Estimated by a model fitted to DFT

## 4H-SiC [P63mc], P on Si's site next to a vacancy of C
surrogate HSE06 results
remark: shallow levels aren't counted
triple donor level (2+/3+) above E_v: 0.67 eV

## monoclinic HfO2 [P21/c], Cu on Hf's site next to Si on Hf's site
ML-HSE06 results
E_b (Cu(Hf)[0] + Si(Hf)[0] → (Cu(Hf)-Si(Hf))[0], > 0 is attractive): 1.08 eV

## B1 magnesium oxide, pair made of O-site S and an interstitial H atom
ML-predicted HSE06 results
E_b (S(O)[0] + H(i)[+] → (S(O)-H(i))[+], > 0 is attractive): 0.61 eV

## diamond cubic silicon, pair made of the vacancy and an interstitial vanadium atom
ML-predicted HSE06 results
E_b (V(Si)[0] + vanadium(i)[+] → (V(Si)-vanadium(i))[+], > 0 is attractive): 2.42 eV

## HfZrO4 [Pc], Mg on Zr's site next to Ta on Hf's site, an ordered alloy
surrogate HSE06 results
remark: shallow levels aren't counted
transition level (5-/3-) above E_v: 5.38 eV

## alpha-alumina [R-3c], pair made of O-site C and interstitial O
surrogate HSE06 results
remark: shallow levels aren't counted
double donor level (+/2+) above E_v: 3.01 eV

## wurtzite AlN [P63mc], Fe on Al's site next to Mn on Al's site
ML-HSE06 results
E_b (Fermi energy at mid-gap, > 0 is attractive): 0.29 eV

## α-quartz silica [P3_221], pair made of Si-site P and an interstitial K atom
ML-predicted HSE06 results
E_b (Fermi energy at the valence band edge, > 0 is attractive): -1.16 eV